These calculated values have been blurred a little, so none is exact

| compound | space group | case | theory | remark | result |
|---|---|---|---|---|---|
| wurtzite GaN | - | single As atom replacing N immediately neighbouring Al on the Ga sublattice | approximate HSE06 | - | transition level above valence band (+1/0) 0.76 eV |
| monoclinic HfO2 | - | In on Hf's site next to a vacancy of O | approximate HSE06 | - | -1/-2 level, VBM-referenced 5.7 eV |
| alpha-Al2O3 | R-3c | 1NN complex of La at a site normally held by Al with substitutional C on the O site | approximate HSE06 | C_O–La_Al(+4) may not be converged; the host may rearrange around C_O–La_Al(+2); the host may rearrange around C_O–La_Al(+4) | ε(+4/+2) referenced to the valence band edge 1.37 eV |
| rutile GeO2 | - | vacant oxygen site beside an oxygen vacancy | approximate HSE06 | - | +2/+1 level, VBM-referenced 2.88 eV |